| formula | symmetry | functional | energy separation to the next valence band of the same spin [eV] |
|---|---|---|---|
| V₂MnSrO₇ | C2 | ML-r2SCAN+U | 0.237 |